Estimates, from a fitted model

For each compound: ML-estimated highest phonon frequency [cm⁻¹]; ML-estimated atomic volume [Å³]; ML-estimated ΔH_f [eV/atom]; ML-estimated melting point [K]; ML-estimated Debye temperature [K]
VCaF7 (P2_1/m, no. 11), 783 13.5 -3.25 660 324
Li10MgTl2GeO11, 715 10.4 -1.95 1300 468
YBBr (C2/m), 815 20 -1.36 1500 273
PtCsRbC2, 1787 28 -0.14 1200 180
TbHSeO5, 1749 12.2 -1.97 1100 364
Sn3Y2Na2O10, 744 12.5 -2.57 2000 524
Er2WO6, 857 12.3 -3.28 2300 407
BeMgGe2As2P2, 525 21 -0.29 1300 390
La0.85Ga0.15, 137 34 -0.23 1100 151
BiCrTb2O6, 688 12.8 -2.84 2100 391
Tl3AsI6, 159 39 -0.44 570 104
CoCsC2, 1693 23 0.11 1100 204
CuSnTe, 169 24 -0.16 820 208
Pb0.68Sn0.32Se, 47.2 28 -0.47 1200 179
FeNbAs, 310 14.3 -0.52 1800 415
Cs2NaY0.99Mo0.01Cl6, 280 31 -2.47 1100 198
CdSb2Se4, 215 27 -0.36 850 164
AuWI5, 211 35 -0.18 640 105
Rb3As2I9, 195 42 -0.83 760 117
Sr3Er4Mo2PbO16, 806 13.9 -3.06 1800 378
Dy7MnSi6AsO22, 1008 13.0 -3.41 1900 467
PbFe3CdCl12, 370 25 -1.13 630 177
BaDy2Ge3O10, 885 14.5 -2.82 1800 375
Co0.1Mn0.9Te, 212 26 -0.50 1300 191